Estimated by a model fitted to DFT

ML-estimated r²SCAN+rVV10 predicts that a film of hexagonal copper(II) sulfide (0001) on rhombohedral Ca2Pt3O8(0001) (remark: this method failed a lab check: work of separation) has a work of separation of 1.2 J/m².
ML-estimated r²SCAN+rVV10 gives a film of rhombohedral Ti5Al2C3(0001) on cubic MgPd(110) a work of separation of 3.24 J/m².
ML-estimated r²SCAN+rVV10 predicts that a film of hexagonal Nb3S4(10-10) on cubic lanthanum bismuthide (100) has a work of separation of 1.3 J/m².
ML-estimated r²SCAN+rVV10 gives Pb(001) on Ta2O5(111) (B-type pentoxide structure) (remark: this method failed a lab check: a work of adhesion's change between two substrates) a work of separation of 0.4 J/m².
ML-estimated r²SCAN+rVV10 predicts that P63/mmc Lu(0001) on R-3m RbDyO2(0001) (remark: this method failed a lab check: work of separation) has a work of separation of 0.32 J/m².
ML-estimated r²SCAN+rVV10 gives the calcium hexaboride-structured yttrium hexaboride (111)/platinum(111) interface (remark: this method has passed no lab check, and failed one on pairs that react) a work of separation of 3.56 J/m².
ML-estimated r²SCAN+rVV10 gives a film of trigonal platinum disulfide (0001) on rhombohedral Sb2Te2Se(0001) a work of separation of 0.28 J/m².
ML-estimated r²SCAN+rVV10 gives a film of orthorhombic Nb2B3(010) on orthorhombic AlGaN2(010) [wurtzite (10-10)] (remark: this method failed a lab check: work of separation) a work of separation of 2.86 J/m².
ML-estimated r²SCAN+rVV10 predicts that a film of orthorhombic YGe(001) on hexagonal cadmium(0001) has a work of separation of 1.38 J/m².
ML-estimated r²SCAN+rVV10 gives a film of trigonal magnesium chloride (0001) on trigonal CaZn2As2(0001) a work of separation of 0.21 J/m².
ML-estimated r²SCAN+rVV10 predicts that a film of tetragonal Hf3Si2(100) on orthorhombic germanium monosulfide (001) (remark: this method failed a lab check: work of separation) has a work of separation of 2.71 J/m².
ML-estimated r²SCAN+rVV10 predicts that a film of cubic Co2FeAl(111) on rhombohedral Ba3Nb2O8(0001) (remark: this method failed a lab check: work of separation) has a work of separation of 0.36 J/m².
ML-estimated r²SCAN+rVV10 gives a film of hexagonal Nb2AlC(0001) on hexagonal Ti2AlC(0001) a work of separation of 5.32 J/m².
ML-estimated r²SCAN+rVV10 gives I41md NbP(001) on P63/mmc MoSe2(0001) (remark: this method failed a lab check: work of separation) a work of separation of 1.63 J/m².
ML-estimated r²SCAN+rVV10 predicts that a film of tetragonal copper indium diselenide (101) on tetragonal zinc germanium arsenide (101) has a work of separation of 0.87 J/m².
ML-estimated r²SCAN+rVV10 predicts that a film of orthorhombic calcium hydride (011) on hexagonal silicon nitride (10-10) has a work of separation of 2.11 J/m².
ML-estimated r²SCAN+rVV10 predicts that Pm-3m TiRe(110) on Pm-3m NbRh3(100) has a work of separation of 5.25 J/m².
ML-estimated r²SCAN+rVV10 predicts that a film of hexagonal gallium nitride (11-20) on rhombohedral lanthanum aluminate (11-20) has a work of separation of 1.44 J/m².
ML-estimated r²SCAN+rVV10 predicts that a film of cubic YNi2(110) on monoclinic zirconium tritelluride (001) has a work of separation of 2.08 J/m².
ML-estimated r²SCAN+rVV10 gives a film of cubic ruthenium aluminide (110) on cubic hafnium nitride (100) a work of separation of 3.18 J/m².
ML-estimated r²SCAN+rVV10 gives the C40-structured tantalum disilicide (11−21)/sodium(110) interface (remark: this method has passed no lab check, and failed one on pairs that react) a work of separation of 1.29 J/m².
ML-estimated r²SCAN+rVV10 gives a film of cubic HfIr3(100) on trigonal CaCd2Sb2(0001) (remark: this method failed a lab check: work of separation) a work of separation of 2.79 J/m².
ML-estimated r²SCAN+rVV10 predicts that a film of trigonal platinum ditelluride (0001) on cubic YIr2(111) has a work of separation of 2.13 J/m².
ML-estimated r²SCAN+rVV10 gives a film of cubic calcium fluoride (110) on monoclinic strontium pyroborate (001) a work of separation of 1.59 J/m².